# Surrogate-model predictions

compound & method & remark & low-frequency dielectric constant \\
\hline
a-Sb$_{0.54}$Se$_{0.29}$Ge$_{0.17}$ & ML-r²SCAN & a learned potential made the glass & 34.4 \\
a-Hf$_{0.71}$Ge$_{0.18}$Ta$_{0.11}$O$_{2.05}$ & ML-r²SCAN & a learned potential made the glass & 16.6 \\